README: all listed values are machine-learned estimates of what the stated method would give and should not be cited as calculations or measurements. Some random noise has been added.

In this work, the work of separation for a layer of Mo(110) on a substrate of Ti-ended PbTiO3(100) (tetragonal perovskite structure) with Cl at a dose of 6.1e14 cm^-2 sandwiched between them (remark: this method failed a lab check: a work of adhesion's change between two substrates) at the ML-predicted r2SCAN+rVV10 level is 0.5 J/m².
For CuAu(101) on rock salt-type NaF(001) with N at 5.6 atoms per nm² trapped beneath the film (remark: this method failed a lab check: a work of adhesion's change between two substrates), the ML-predicted r2SCAN+rVV10 relaxed work of adhesion is about 0.26 J/m2.
Within ML-predicted r2SCAN, the relaxed work of separation for the Ir(111)/HfO2(111) (baddeleyite structure) stack with an amount of O equivalent to 0.67 ML between the layers (remark: not checked against measurements) comes to 0.0 J/m2.
Our ML-predicted r2SCAN+rVV10 estimate of the separation energy per unit area (after relaxation, impurity kept on the side that minimizes the energy) for an overlayer of Sn(100) on TaN(110) (rock salt structure) with an amount of N equivalent to 1.38 ML at the buried interface (remark: this method has passed no lab check, and failed one on pairs that react) is about 0.89 J/m².
If ML-predicted r2SCAN+rVV10 is used for In(101)/rock salt-type NaF(001) with Al at a dose of 7.0e14 cm^-2 between film and substrate (remark: this method failed a lab check: a work of adhesion's change between two substrates), the resulting work of separation is 0.75 J/m².
Next is the interface between Rh(111) and rock salt-type KBr(001) containing S at an areal density of 3.5 nm^-2 (remark: not checked against measurements), where ML-predicted r2SCAN puts the film-substrate work of separation (including relaxation, with the impurity remaining on the surface where it is more stable) at 0.2 J/m2.
Based on ML-predicted r2SCAN, the work of separation (relaxed separated slabs minus the joined interface, per unit area, with the impurity on its preferred side) for Os(0001) on ε-TaN-type TaN(10-11) with N at 12.6 atoms per nm² between them (remark: not checked against measurements) is estimated at about 1.6 J/m2.
Within the ML-predicted r2SCAN+rVV10 approximation, the impurity-modified work of separation for the Y(0001)/rock salt-type HfC(001) junction incorporating a sheet density of 2.8e14 F atoms per cm² (remark: this method has passed no lab check, and failed one on pairs that react) takes the value 2.18 J/m2.
The ML-predicted r2SCAN number for the work of separation of an interface holding Cl at a coverage of 0.19 ML between Ir(111) and spinel-type ZnGa2O4(001) (remark: not checked against measurements) is 0.0 J/m².
The relaxed separation energy per unit area obtained with ML-predicted r2SCAN+rVV10 for Ag(111) on B-type pentoxide-type Ta2O5(100) with O at an areal density of 8.4 nm^-2 trapped beneath the film (remark: this method failed a lab check: a work of adhesion's change between two substrates) is about 0.8 J/m².
The ML-predicted r2SCAN value of the relaxed adhesion energy (work per area to split the interface, minimized over which surface keeps the impurity) for the Tl(0001)/rhombohedral MoB2-type MoB2(01-12) boundary decorated with 4.6e14 atoms/cm² of F (remark: not checked against measurements) is 0.8 J/m².
Density functional theory with ML-predicted r2SCAN+rVV10 puts the relaxed film-substrate work of separation for a layer of NiAl(110) on a substrate of W5Si3-type Mo5Si3(101) with 0.44 ML of Mn sandwiched between them (remark: this method has passed no lab check, and failed one on pairs that react) at 3.7 J/m².
With exchange and correlation described by ML-predicted r2SCAN, the separation energy per unit area (after relaxation, impurity kept on the side that minimizes the energy) for the La(001)/Hf-ended orthorhombic perovskite-type SrHfO3(101) interface after the addition of B at an areal density of 3.8 nm^-2 (remark: not checked against measurements) is 1.3 J/m².
Turning to Mo(110) on Pd2Si(10-11) (Fe2P structure) with 4.7 atoms of H per square nanometre trapped beneath the film (remark: this method has passed no lab check, and failed one on pairs that react), the ML-predicted r2SCAN+rVV10 work of separation amounts to about 2.88 J/m².
Modelling a layer of Pb(001) on a substrate of TaSi2(10-11) (C40 structure) with 1.56 ML of N sandwiched between them (remark: not checked against measurements) with ML-predicted r2SCAN, one finds that the relaxed work of separation (cost per unit area of detaching the film, with the impurity on the more favourable face) is about 0.0 J/m².
Note that the ML-predicted r2SCAN impurity-modified work of separation for Pd(001) bonded to PdCoO2(01-12) (delafossite structure) with 13.1 atoms of S per square nanometre in between (remark: not checked against measurements) is 0.6 J/m².
Entry for an overlayer of Mo(110) on β-gallia-type Ga2O3(100) with 11.4 Ti atoms per square nanometre at the buried interface (remark: this method failed a lab check: a work of adhesion's change between two substrates): ML-predicted r2SCAN+rVV10 relaxed adhesion energy (work per area to split the interface, minimized over which surface keeps the impurity) = 3.54 J/m2.
